* Au2 Si2 U1 (space group #129): ML-r²SCAN ρ(300 K) 64 uOhm cm
* Fe2 P2 Sr1 (space group #139): ML-PBEsol ρ(300 K) 48 uOhm cm
* Pt1 Si1 Sr1 (space group #187): ML-PBEsol + SOC ρ(300 K) 21.3 uOhm cm
* Au5 In6 Li3 Ni3 Zn2 (space group #99): ML-PBEsol ρ(300 K) 11.6 uOhm cm
* Co7 Ni2 (space group #162): ML-r²SCAN ρ(300 K) 3.18 uOhm cm
* Ge1 Mn5 Si2 (space group #189): ML-PBEsol ρ(300 K) 49 uOhm cm
* Ho2 Sc3 Te6 (space group #12): ML-r²SCAN ρ(300 K) 45.6 uOhm cm
* Y3Zn9Al2 (space group Immm): ML-r²SCAN ρ(300 K) 27.8 uOhm cm
* Ca1 N4 Ni2 Ti2 (space group #6): ML-r²SCAN ρ(300 K) 71 uOhm cm
* Ga1 Ni1 Y1 (space group #62): ML-r²SCAN ρ(300 K) 49 uOhm cm
* C3 Ga1 Zr4 (space group #194): ML-r²SCAN ρ(300 K) 27.1 uOhm cm
* YZr2ScN4 (space group I-4): ML-r²SCAN ρ(300 K) 18.4 uOhm cm